Machine-learning estimates, not calculations

## Ir(111) coating on N-terminated Ta2N(−12−11) (ε-Fe2N structure)
surrogate r2SCAN+rVV10 results
remark: this method has passed no lab check, and failed one on pairs that react
separation work: 4.37 J/m2

## orthorhombic Cd2GeAs4(100) with a trigonal SiTe2(0001) overlayer
surrogate r2SCAN+rVV10 results
remark: this method failed a lab check: work of separation
ideal work of separation (W_sep): 0.36 J/m2

## A15 Nb3Au(100) with a hexagonal TiSe(10-10) overlayer
surrogate r2SCAN+rVV10 results
ideal work of separation (W_sep): 2.33 J/m2

## cubic SrPd2(110) with a hexagonal Hf5Ge3(10-10) overlayer
surrogate r2SCAN+rVV10 results
ideal work of separation (W_sep): 3.72 J/m2

## tetragonal WSi2(101) with a rhombohedral Ti2O3(0001) overlayer
surrogate r2SCAN+rVV10 results
ideal work of separation (W_sep): 2.3 J/m2

## P4/mmm NbIr(100) on Pm-3m KTaO3(110)
surrogate r2SCAN+rVV10 results
remark: this method failed a lab check: work of separation
ideal work of separation (W_sep): 2.48 J/m2

## P63/mcm Ti5Si3(10-10) on P63/mmc Hf(10-10)
surrogate r2SCAN+rVV10 results
ideal work of separation (W_sep): 3.85 J/m2

## trigonal MgI2(0001) with a tetragonal CdSnP2(110) overlayer
surrogate r2SCAN+rVV10 results
ideal work of separation (W_sep): 0.18 J/m2

## trigonal CaMg2As2(10-11) with a rhombohedral Sr2NBr(0001) overlayer
surrogate r2SCAN+rVV10 results
ideal work of separation (W_sep): 0.29 J/m2

## tetragonal Mo5Si3(110) with a cubic HfRu(110) overlayer
surrogate r2SCAN+rVV10 results
ideal work of separation (W_sep): 4.12 J/m2

## cubic LaTe(100) with a monoclinic Ni5Ge3(100) overlayer
surrogate r2SCAN+rVV10 results
ideal work of separation (W_sep): 2.38 J/m2

## hexagonal Ta3AlC2(0001) with an orthorhombic Y3Ge5(010) overlayer
surrogate r2SCAN+rVV10 results
ideal work of separation (W_sep): 3.31 J/m2